Crystal, Space group, Functional, Result
triclinic ScTiPt2, P-1, ML-DFT (r2SCAN), plasma energy ħω_p 2.75 eV
Mg2Ni2Sn, Immm, ML-DFT (r2SCAN), plasma energy ħω_p 5.50 eV
orthorhombic SrPdGa2Ge, Cmcm, ML-DFT (r2SCAN), plasma energy ħω_p 4.42 eV
cubic MnGaIrAl, F-43m, ML-DFT (r2SCAN), plasma energy ħω_p 5.06 eV
rhombohedral Mg3Ni2CuGa3, R-3m, ML-DFT (r2SCAN), plasma energy ħω_p 5.58 eV
orthorhombic Mg2PdSb2, Ibam, ML-DFT (r2SCAN), plasma energy ħω_p 3.51 eV
Mn15Al3RuRh5, P1, ML-DFT (r2SCAN), plasma energy ħω_p 1.80 eV
FeNbO3, Imma, ML-DFT (r2SCAN), plasma energy ħω_p 1.64 eV
trigonal Ag7Ni2Te12, P-31m, ML-DFT (r2SCAN), plasma energy ħω_p (r2SCAN) 3.37 eV
orthorhombic V2In3SnPd18, Fmm2, ML-DFT (r2SCAN), plasma energy ħω_p 2.62 eV
orthorhombic V6NiRh, Pbca, ML-DFT (r2SCAN), plasma energy ħω_p 2.92 eV
cubic TaFe4Al, F-43m, ML-DFT (r2SCAN), plasma energy ħω_p 2.95 eV